Machine-learning estimates (not calculations):

We ran ML-r2SCAN on InSnTaO6 (#149) and found that its electronic permittivity by r2SCAN is 4.40.
When HfSeMoO6 (P-31c) is calculated with ML-HSE06, the electronic permittivity is 5.15.
We ran ML-r2SCAN on MgAl4S7 (F-43m) and found that its electronic permittivity by r2SCAN is 4.90.
We ran ML-r2SCAN on C30H40S2 (#2) and found that its electronic permittivity by r2SCAN is 2.88.
We ran ML-HSE06 on MnV3O8 (#5) and found that its electronic permittivity is 3.84.
We ran ML-HSE06 on FrK2HgAs3 (#164) and found that its electronic permittivity is 6.39.
We ran ML-r2SCAN+U and HSE06 on Li2PtO(SeO4)2 (#108) and found that its electronic permittivity is 3.24.
We ran ML-r2SCAN on Gd12Ta3PO28 (#12) and found that its electronic permittivity by r2SCAN is 4.31.
We ran ML-r2SCAN and r2SCAN+rVV10 on C12H8Hg2I4N6 (#2) and found that its electronic permittivity is 3.97.
When K2Cr3Br2F6 (#14) is calculated with ML-HSE06, the electronic permittivity is 2.60.
We ran ML-r2SCAN on BaMg2Se3 (#71) and found that its electronic permittivity by r2SCAN is 5.38.
When Mn3(GaO3)2 (Pnnm) is calculated with ML-PBEsol+U, the electronic permittivity is 4.53.
We ran ML-r2SCAN on Ge2SnSe6 (#193) and found that its electronic permittivity by r2SCAN is 7.97.
We ran ML-r2SCAN and r2SCAN+rVV10 on Ga4SnSb2Te (P-1) and found that its electronic permittivity is 16.2.
We ran ML-r2SCAN on C18H20O4 (#2) and found that its electronic permittivity is 2.83.
We ran ML-HSE06 on Sr3Dy4O9 (#9) and found that its electronic permittivity is 3.65.
We ran ML-HSE06 on NH4AgMoSe4 (#82) and found that its electronic permittivity is 6.45.
When Hg4In2Te7 (P-1) is calculated with ML-r2SCAN, the electronic permittivity is 11.3.
When RbTlTiO3 (#63) is calculated with ML-r2SCANh, the electronic permittivity is 3.82.
When MnSe2O5 (#60) is calculated with ML-r2SCAN+U and HSE06, the electronic permittivity is 3.49.
When Zr3AsN3 (#148) is calculated with ML-r2SCAN, the electronic permittivity is 12.4.
We ran ML-r2SCAN on KHf2(PO4)3 (#38) and found that its electronic permittivity is 2.73.
When NiS (#186) is calculated with ML-HSE06, on the structure from r2SCANh, the electronic permittivity in HSE06 is 12.4.
We ran ML-HSE06 on SrCa3Ti2O8 (#15) and found that its electronic permittivity is 3.25.
We ran ML-r2SCAN on CsC4O3N2H4I (P-1) and found that its electronic permittivity is 2.71.
We ran ML-r2SCAN on LaIF (#43) and found that its electronic permittivity by r2SCAN is 6.73.
We ran ML-PBE0 on LaZrSbO6 (P312) and found that its electronic permittivity is 3.62.
We ran ML-r2SCAN on Tl3NbSe3S (#160) and found that its electronic permittivity by r2SCAN is 7.12.
We ran ML-HSE06 on CdC2H3PO3·H2O (Pmn21) and found that its electronic permittivity is 2.66.
When Ga2Ge2BiAuO6 (#14) is calculated with ML-HSE06, the electronic permittivity is 5.48.
When SbVO5 (#14) is calculated with ML-r2SCAN+U, the electronic permittivity is 4.23.
We ran ML-r2SCAN on Cs2Y2NpSe6 (#12) and found that its electronic permittivity by r2SCAN is 4.97.